Estimated by a model fitted to DFT

Task: estimate the ML-estimated HSE06 result for the Re_{Al}-Mg_{Al} complex in θ-aluminum oxide (C2/m) (remark: shallow levels aren't counted).
Answer: (0/−) acceptor level below the conduction band 2.06 eV

Q: What does surrogate HSE06 give for a vanadium interstitial defect neighboring a Sc substitutional on Hf in baddeleyite-type hafnia?
A: The association energy (isolated defects minus complex) for neutral defects is 4.01 eV.

Q: What does ML-estimated HSE06 give for the Li_{Si}-Ag_{Si} complex in α-quartz silica (remark: shallow levels aren't counted)?
A: The (2−/3−) triple acceptor level above the valence band is 4.71 eV.

Q: What does estimated HSE06 give for vacancy-assisted diffusion of substitutional Cl on As sites in gallium arsenide (GaAs) (1- charge state)?
A: The migration barrier is 2.79 eV.

Task: estimate the ML-estimated HSE06 result for the C_{i}-Si_{Mo} complex in molybdenite (molybdenum disulphide) (P6_3/mmc).
Answer: association energy (isolated defects minus complex) for neutral defects 3.45 eV

Task: estimate the ML-estimated HSE06 result for the O_{i}-C_{Ga} complex in β-gallium(III) oxide.
Answer: association energy (isolated defects minus complex) for C_{Ga}²⁺ + O_{i}⁺ -> (C_{Ga}-O_{i})³⁺ 0.99 eV

Task: estimate the ML-HSE06 result for the v_{N}-Sn_{Si} complex in β-silicon nitride (remark: shallow levels aren't counted).
Answer: (+/0) donor level above the valence band 2.56 eV

Task: estimate the ML-HSE06 result for the Sc_{Ge}-Cd_{Ge} complex in tetragonal germania.
Answer: association energy (isolated defects minus complex) for neutral defects 0.8 eV

Task: estimate the ML-HSE06 result for the v_{In}-Zr_{In} complex in monoclinic IGZO (InGaZnO4) (P2/m) (ordered alloy phase) (remark: shallow levels aren't counted).
Answer: (+/−) transition level above the valence band 1.05 eV

Q: What does ML-estimated r2SCAN give for Co migration by the interstitial mechanism in Cu2O (Pn-3m) (cuprite, charge +2)?
A: The migration barrier is 0.57 eV.

Q: What does estimated HSE06 give for the Mn_{Al}-C_{N} complex in aluminum nitride (AlN) (remark: shallow levels aren't counted)?
A: The (+/0) donor level above the valence band is 1.67 eV.

Task: estimate the surrogate HSE06 result for the Cr_{i}-P_{Sb} complex in gallium antimonide (GaSb).
Answer: association energy (isolated defects minus complex) for P_{Sb}⁰ + Cr_{i}⁺ -> (P_{Sb}-Cr_{i})⁺ 0.2 eV

Task: estimate the estimated HSE06 result for Cl on F's site next to O on F's site in CaF2 (Fm-3m).
Answer: association energy (isolated defects minus complex) for Fermi energy at the conduction band edge 0.42 eV

Task: estimate the ML-estimated HSE06 result for Ba_{i} diffusion in gallium nitride (GaN) (2+ charge state).
Answer: migration barrier 1.42 eV

Q: What does ML-estimated HSE06 give for Mg on B's site next to Ta on B's site in BN (F-43m)?
A: The association energy (isolated defects minus complex) for Mg_{B}⁻ + Ta_{B}²⁺ -> (Mg_{B}-Ta_{B})⁺ is 1.65 eV.

Q: What does ML-predicted HSE06 give for the Mg_{Si}-F_{C} complex in 4H-silicon carbide (remark: shallow levels aren't counted)?
A: The (+/0) donor level above the valence band is 1.83 eV.